Nb₂MnAs₂ (No. 12), (111̄) facet; ML-DFT-r2SCAN; electron work function: 4.06 eV